Calculated results with some random noise added

Calculations on Ti occupying one Zr site as a nearest neighbour of an empty Zr lattice site in monoclinic ZrO2 with approximate HSE06 (remark: the host may rearrange around Ti_Zr–v_Zr(0); the host may rearrange around Ti_Zr–v_Zr(-2); Ti_Zr–v_Zr can rearrange into a lower defect) yield an energy of the 0/-2 transition above the valence band top of 1.88 eV.
With approximate HSE06, we obtain for the N-on-O substitution as a nearest neighbour of a single Si atom replacing In in bixbyite In2O3 a thermodynamic charge transition level (+4/+3) from the valence band of 1.23 eV.
With approximate HSE06, we obtain for a complex of carbon in place of one silicon atom and magnesium substituting for silicon in β-Si3N4 (remark: some electrons of C_Si–Mg_Si(-4) may be the host's own; C_Si–Mg_Si(-4) may not be converged) a E(-2/-4) − E_VBM of 4.87 eV.
With approximate HSE06, we obtain for As occupying one Ga site adjacent to Cu occupying one Ga site in zinc-blende GaAs in F-43m a +1/0 ionization level above the VBM of 0.13 eV.
Calculations on the nearest-neighbour configuration of the F monovacancy and O on the F sublattice in CaF2 in Fm-3m with approximate HSE06 yield a ε(-1/-2) − E_V of 9.88 eV.
With approximate HSE06, we obtain for the Cl_S-V_S complex in 2H-WS2 in P63/mmc a 0/-1 charge-state transition energy above the VBM of 1.28 eV.
With approximate HSE06, we obtain for Sc on Hf's site next to Zr on Hf's site in HfO2 in Pca21 an energy of the 0/-1 transition above the valence band top of 0.71 eV.
Calculations on a nearest-neighbor pair of a vacancy on the S site and substitutional Cl on the S sublattice in 2H-MoS2 in P63/mmc with approximate HSE06 yield a 0/-1 charge-state transition energy above the VBM of 0.79 eV.
Calculations on C on the O sublattice paired with a single Y atom replacing Zr at nearest-neighbour distance in Hf0.5Zr0.5O2 in hafnia's polar orthorhombic form, with Hf and Zr in alternate (001) planes with approximate HSE06 (remark: the host may rearrange around C_O–Y_Zr(+3)) yield a location of ε(+3/+2) above the valence band edge of 2.65 eV.
With approximate HSE06, we obtain for Hf on La's site next to Si on La's site in hexagonal La2O3 (remark: the host may rearrange around Hf_La–Si_La(+4); the host may rearrange around Hf_La–Si_La(+5)) a (+5/+4) level measured from the valence band maximum of 0.34 eV.
With approximate HSE06, we obtain for C at a site normally held by Si with the V_Si defect as its nearest neighbour in silicon a E(0/-1) − E_VBM of 0.51 eV.
Calculations on N on the O site in α-Al2O3 in R-3c with approximate HSE06 (remark: N_O(+4) may not be converged) yield a position of the +4/+3 level above the VBM of -0.13 eV.